Estimates for ideal, clean interfaces

- P63/mmc Ti2AlC(0001) on R-3m MgCN2(01-12): ML-estimated r2SCAN+rVV10 (remark: this method failed a lab check: work of separation) work of separation W_sep 1.76 J/m²
- Pa-3 PdAs2(100) on Fm-3m Al(110): ML-estimated r2SCAN+rVV10 work of separation W_sep 1.7 J/m²